Ni2Ga3 on InAlP2(110) | ML-r2SCAN with HSE06 band edges (remark: this method failed a lab check) | electron barrier: 1.09 eV
hexagonal Pt$_{10}$ZnAlLa$_4$ in P$\bar{6}$2m | ML-r2SCAN | shear modulus: 42.6 GPa
monoclinic SnAl$_4$Se$_7$ in Pc | ML-r2SCAN+rVV10 | hole mass: 2.67 m_e
Ti$_2$CCl$_2$/1L Sb$_2$Te$_3$ contact | ML-r2SCAN+rVV10 | unrelaxed work of separation: 0.22 J/m²
trigonal V$_8$ScPo$_4$Te$_2$ in P$\bar{3}$ | ML-r2SCAN (remark: without LO-TO splitting) | highest zone-center phonon: 275 cm-1
monoclinic Y$_2$AlGa$_3$Si$_2$Ni$_4$ in Pm | ML-r2SCAN | predicted band gap: 0.00 eV
tetragonal SnHf$_2$O$_6$ in I4$_1$/amd | ML-r2SCAN0 | static dielectric constant: 11.9
RhPb$_2$/CdSe (10$\bar{1}$0) stack | ML-r2SCAN | interface energy: 0.34 J/m²
CaCo2Si2 in I4/mmm | ML-r2SCAN | mean linear thermal expansion at 300 K: 9.7 ppm/K
monolayer HfS2 on ZrN(100) | ML-r2SCAN+rVV10 with HSE06 band edges (remark: this method failed a lab check) | electron barrier: 0.22 eV
monoclinic AlMgYGeO$_6$ in P2$_1$/c | ML-r2SCAN, quasi-harmonic to first order | mean linear thermal expansion at 300 K by r2SCAN: 7.0 10⁻⁶/K
cubic Eu$_3$CsF$_{10}$ in Fm$\bar{3}$m, at a temperature of 300 K | ML-r2SCAN | isotopically pure lattice thermal conductivity: 2.13 W/(m K)
monoclinic Rb$_4$Te$_2$As$_2$Se$_5$ in P2$_1$/c | ML-r2SCAN+D4 | shear modulus: 6.2 GPa
BaPdSn in P4/nmm | ML-r2SCAN | predicted band gap: 0.00 eV
Y2LuNbMoO10 in I41/a | ML-DD-RSH-CAM with spin-orbit coupling | predicted band gap: 5.25 eV
Ca3Hf2S7 in I4/mmm | ML-r2SCAN+rVV10 | hole mass: 1.00 m_e